Be₃MnS₄ [I4̄2m, tetragonal] by ML-HSE06 => estimated E_g 3.57 eV
Na4GeNb2TeO12 [C2/m], (001) surface, from the bulk band edges by ML-r2SCAN => E_vac − E_VBM 6.04 eV
Au₃Ga₆S₁₉Sc₂Ti₃ [Pmmm, orthorhombic] by ML-r2SCAN+rVV10 => formation energy from the elements -1.05 eV atom⁻¹
ζ′-Au₅Sn, (101̄1) slab by ML-RPBE => O adsorption energy (RPBE) 1.90 eV
Ba₃Dy₂O₆ [I4/mmm, tetragonal] by ML-HSE06 (remark: 4f levels left out) => estimated E_g 3.90 eV
a-Ti₀.₆Ta₀.₄S₂.₂/GaN interface by ML-r2SCAN with hybrid band edges (remark: a learned potential made the glass; this method failed a lab check) => ΔE_c (Ti₀.₆Ta₀.₄S₂.₂ relative to GaN) 0.70 eV
Br₆Li₃Lu [C2, monoclinic], (110) slab, from the bulk band edges by ML-HSE06 => E_vac − E_VBM 7.99 eV
LaZnAg2GeNO5 [P-1] by ML-HSE06 with spin-orbit coupling where it matters, averaged at 300 K, over all directions => average hole effective mass (HSE06) 2.14 mₑ
Al₃La₁₃Pd₁₀Zn₇ [R3, rhombohedral] by ML-r2SCAN => estimated E_g 0.00 eV
Al₂As₂Fr₂O₉ [Ima2, orthorhombic], (110) slab, from the bulk band edges by ML-r2SCAN => E_vac − E_VBM 6.80 eV
AlSb/InAs0.1875P0.8125 on GaSb(110) by ML-HSE06+SOC (remark: this method failed a lab check) => ΔE_c (InAs₀.₁₈₇₅P₀.₈₁₂₅ relative to AlSb) -1.18 eV
GaN [F-43m], N and Ga on each other's sites, charge: 0 by ML-r2SCAN => site-exchange energy for two neighboring atoms 13.08 eV
Nb₂S₉ [P1̄, triclinic], nitrogen dopant on a sulfur site (N_S) by ML-r2SCAN+rVV10 with HSE06 band edges (remark: further charges may be stable) => (0/-) acceptor level above the valence band 0.93 eV
BaGe₃Pd₅ [P4̄m2, tetragonal] by ML-r2SCAN => formation energy from the elements -0.60 eV atom⁻¹
a-HfO₂ covered by crystalline NbTaC₂ by ML-r2SCAN (remark: a learned potential made the glass) => work of separation with slabs frozen at the interface geometry 1.80 J m-2
CLu₂Se [P6₃/mmc, hexagonal], (0001) slab by ML-r2SCAN => E_ad of O using r²SCAN -2.10 eV
In₀.₃₁₂₅Al₀.₆₈₇₅As₀.₄₃₇₅Sb₀.₅₆₂₅/Hg₀.₂₅Zn₀.₇₅Se₀.₁₈₇₅Te₀.₈₁₂₅ interface on a (110) AlSb substrate by ML-HSE06+SOC (remark: this method failed a lab check) => ΔE_c (Hg₀.₂₅Zn₀.₇₅Se₀.₁₈₇₅Te₀.₈₁₂₅ relative to In₀.₃₁₂₅Al₀.₆₈₇₅As₀.₄₃₇₅Sb₀.₅₆₂₅) -0.24 eV
Au₂Cu₅Mg₄ [P2/m, monoclinic], (111) slab by ML-r2SCAN => specific surface energy 1.08 J m-2
monolayer MoSi₂N₄ contacted by IrO₂(110) by ML-r2SCAN+rVV10 => unrelaxed interfacial cleavage energy 0.51 J m-2
Sb(0001) on Y2SiO5(−111) (X2 oxyorthosilicate structure) by ML-r2SCAN+rVV10 with HSE06 band edges => Schottky barrier to the conduction band 3.48 eV
BaCrF₄ [C2/c, monoclinic] by ML-r2SCAN+U => effective mass of a hole (m*_h) 23.0 mₑ
monolayer MoTe2 on ZrSiTe by ML-r2SCAN+rVV10 with HSE06 band edges (remark: this method failed a lab check) => Schottky barrier to the conduction band 1.17 eV
a-Al₂O₃ covered by Ir₃Cd by ML-r2SCAN (remark: a learned potential made the glass) => work of separation with slabs frozen at the interface geometry 1.05 J m-2
Cu₃MgO₁₆W₄ [Cmc2₁, orthorhombic] by ML-r2SCAN => formation energy from the elements -1.95 eV atom⁻¹